Surrogate-model predictions

## monoclinic HfO2 (P21/c), complex of a Ba_Hf substitution and an extra, interstitial N atom
ML-predicted HSE06 results
complex binding energy, Ba_Hf(0) + N_i(+3) → Ba_Hf–N_i(+3): 1.14 eV